ML estimates for possibly hypothetical materials:

compound, space group, system, functional, remark, result
Co3Zn on amorphous Al2O3, -, -, ML-r²SCAN, a learned potential made the glass, work per unit area to separate the interface without relaxation 1.1 J/m^2
SrY on a-HfO2, -, -, ML-r²SCAN, a learned potential made the glass, work per unit area to separate the interface without relaxation 3.0 J/m^2
Hf3Si4Se, "I-4m2, tetragonal", -, ML-r²SCAN, -, E_form -0.8 eV/atom
Al4SbAs3, P-43m, -, ML-r²SCAN, -, ion-clamped dielectric constant 9
KRhO4, "I41/a, tetragonal", -, ML-PBEsol+U, -, ε(0) 8
Ca2LaAuF8, I4/mmm, -, ML-r²SCAN, without LO-TO splitting, maximum zone-center phonon frequency (no LO-TO splitting) 420 cm-1
CaMg2Ga6O12, "P-6, hexagonal", -, ML-HSE, -, ion-clamped dielectric constant 3.6
fcc Zn, -, dilute Ba impurity, ML-r²SCAN, -, solution enthalpy referenced to the pure solute element 2.6 eV
Sr4Si2Se3SO4, "P1, triclinic", -, ML-r2SCAN+rVV10, -, predicted E_g 3.6 eV
Ga3Sn, "Pmmn, orthorhombic", (231) surface plane, an ML model of the study of adsorption in HSE06 (starting from r2SCAN's structures), -, hydrogen adsorption energy calculated with the HSE06 hybrid functional 0.3 eV
AcIn4Ga3Pt3, P-6m2, -, ML-r²SCAN, -, predicted E_g 0.0 eV
Y4VAu, "C2/c, monoclinic", -, ML-r²SCAN, -, predicted E_g 0.0 eV
RuAl(110) bonded to VSi-terminated A15-structured V3Si(001), -, -, ML-r2SCAN+rVV10, this method failed a lab check, interface separation energy 4.6 J/m^2
AuAsSe4, Cc, -, ML-r²SCAN, without LO-TO splitting, maximum zone-center phonon frequency (no LO-TO splitting) 294 cm-1
Zr7TaO16, "P1, triclinic", -, ML-r²SCAN, -, E_form -3.6 eV/atom
Lu4(Te4O10)(SO4)4, "P-1, triclinic", -, ML-r²SCAN, without LO-TO splitting, maximum zone-center phonon frequency (no LO-TO splitting) 1202 cm-1
Ba3Pt6Al2Pb, "I4/mmm, tetragonal", -, ML-r²SCAN, -, E_form -0.9 eV/atom
Fm-3m SrS(100) on Cmc21 BaMgF4(010), -, -, ML-r2SCAN+rVV10 with HSE06 band edges, -, valence band offset of SrS with respect to BaMgF4 5.2 eV
non-crystalline Si0.62B0.33La0.05O1.48N0.22, -, -, ML-r²SCAN, a learned potential made the glass, ε(0) 5.0
non-crystalline SiO2-Ta2O5-SrO (molar ratio 68.3:19.8:12), -, -, ML-r²SCAN, a learned potential made the glass, formation energy per atom (ΔE_f) -3.0 eV/atom
ScCu/Ge(001), -, -, ML-r2SCAN with HSE06 band edges, this method failed a lab check, electron barrier height 0.2 eV
Sc2MnGe2, "P4/mbm, tetragonal", -, ML-r²SCAN, -, plasma frequency 2.4 eV
AgInGeTe4, "I-4, tetragonal", -, ML-r2SCAN+rVV10, without LO-TO splitting, maximum zone-center phonon frequency (no LO-TO splitting) 220 cm-1
Y5Co4AsS7, "P-62m, hexagonal", (10-10) surface plane, an ML model of the study of adsorption in HSE06+D4 (starting from r2SCAN's structures), -, hydrogen adsorption energy E_ads at the HSE06-D4 level -0.8 eV
Nb5Sb4 on CdS(000-1), -, -, ML-r²SCAN, -, energy per unit interface area 0.5 J/m^2
In0.25Ga0.75As0.3125Sb0.6875–Zn0.5625Cd0.3125Mg0.125Se heterointerface on InAs(110), -, -, ML-HSE06+SOC, this method failed a lab check, valence band offset of In0.25Ga0.75As0.3125Sb0.6875 with respect to Zn0.5625Cd0.3125Mg0.125Se 1.4 eV
Cr6Mo5Hf, "I4/mmm, tetragonal", (001) surface plane, ML-r²SCAN, -, workfunction 3.7 eV
InP–In0.0625Al0.875Ga0.0625As heterointerface on AlP0.0625Sb0.9375(001), -, -, ML-HSE06+SOC, this method failed a lab check, conduction band offset of In0.0625Al0.875Ga0.0625As with respect to InP 0.4 eV
non-crystalline Se39Sb37As15Te9, -, -, ML-r2SCAN+rVV10, a learned potential made the glass, ρ 5.3 g/cm³
Na3MnO4, Pmn21, at 300 K, ML-r2SCAN+U, -, isotopically pure lattice thermal conductivity 3 W/m-K
GaSb–AlAs1−xSbx (x = 0.75) heterointerface on GaSb(110), -, -, ML-HSE06+SOC, this method failed a lab check, conduction band offset of AlAs0.25Sb0.75 with respect to GaSb 0.4 eV
ZnMo3S7, R3, -, ML-r2SCANh, without LO-TO splitting, maximum zone-center phonon frequency (no LO-TO splitting) 461 cm-1